amorphous magnesium silicon yttrium oxynitride (Si/(Mg+Si+Y) = 0.36, Y/(Mg+Si+Y) = 0.28, N/(N+O) = 0.1) by an ML model of a learned potential → mass density 3.6 g/cm^3
a-Si0.06As0.22Te0.72 by an ML model of a learned potential → mass density 5.4 g/cm^3
amorphous Ta21S79 by an ML model of a learned potential → mass density 3.7 g/cm^3
amorphous Si78Al22 oxide by an ML model of a learned potential → mass density 2.3 g/cm^3
amorphous Mg49Al30Si21 oxide by an ML model of a learned potential → mass density 2.8 g/cm^3
amorphous Se81La19 oxynitride with 40% N by an ML model of a learned potential → mass density 4.3 g/cm^3
amorphous aluminum tin strontium oxynitride (Sn/(Al+Sn+Sr) = 0.24, Sr/(Al+Sn+Sr) = 0.13, N/(N+O) = 0.18) by an ML model of a learned potential → mass density 3.8 g/cm^3
a-Si0.05Se0.71S0.24 by an ML model of a learned potential → mass density 3.4 g/cm^3
amorphous Al52La29Si11Sr8 oxide by an ML model of a learned potential → mass density 4.1 g/cm^3
a-Ga0.69Al0.18Sc0.13O1.5 by an ML model of a learned potential → mass density 4.0 g/cm^3
a-Si0.58Sr0.31Ti0.11O1.69 by an ML model of a learned potential → mass density 3.2 g/cm^3
amorphous (SiO₂)₀.₈₇₆(La₂O₃)₀.₀₃₁(MgO)₀.₀₅₂(TiO₂)₀.₀₄₁ by an ML model of a learned potential → mass density 2.4 g/cm^3
a-Ge0.41Si0.27Te0.25Se0.07 by an ML model of a learned potential → mass density 4.5 g/cm^3
amorphous silicon scandium strontium oxynitride (Sc/(Si+Sc+Sr) = 0.13, Sr/(Si+Sc+Sr) = 0.05, N/(N+O) = 0.06) by an ML model of a learned potential → mass density 2.5 g/cm^3
amorphous Se58Y26Sc16 oxide by an ML model of a learned potential → mass density 4.0 g/cm^3
a-Al0.69Ta0.31O1.81 by an ML model of a learned potential → mass density 4.8 g/cm^3
a-Si0.43As0.2Sb0.05Se0.32 by an ML model of a learned potential → mass density 3.7 g/cm^3
a-Ge0.2Te0.34Se0.46 by an ML model of a learned potential → mass density 4.6 g/cm^3
a-Al0.61Mg0.39O1.305 by an ML model of a learned potential → mass density 2.9 g/cm^3
a-Ge0.12Si0.08As0.11Se0.69 by an ML model of a learned potential → mass density 3.8 g/cm^3
a-Ta0.38La0.32Si0.3O2.03 by an ML model of a learned potential → mass density 5.8 g/cm^3
a-As0.15Sb0.15Te0.04Se0.66 by an ML model of a learned potential → mass density 4.7 g/cm^3
amorphous Ge31Si11Te42Se16 by an ML model of a learned potential → mass density 4.7 g/cm^3
a-Ge0.06Si0.09S0.85 by an ML model of a learned potential → mass density 1.9 g/cm^3
amorphous silicon yttrium titanium oxynitride (Y/(Si+Y+Ti) = 0.24, Ti/(Si+Y+Ti) = 0.11, N/(N+O) = 0.19) by an ML model of a learned potential → mass density 3.3 g/cm^3
a-Ga0.09Se0.1S0.81 by an ML model of a learned potential → mass density 2.4 g/cm^3
a-Mg0.3Al0.3Ta0.28Si0.12O1.69 by an ML model of a learned potential → mass density 4.7 g/cm^3
a-Ga0.15Si0.73Sb0.12 by an ML model of a learned potential → mass density 4.2 g/cm^3
a-Ge0.88Sr0.12O1.88 by an ML model of a learned potential → mass density 3.5 g/cm^3
a-Si0.05As0.19Te0.76 by an ML model of a learned potential → mass density 5.4 g/cm^3
amorphous As24S64Se12 by an ML model of a learned potential → mass density 2.8 g/cm^3
a-Ge0.49Ti0.44Ta0.07O2.035 by an ML model of a learned potential → mass density 4.0 g/cm^3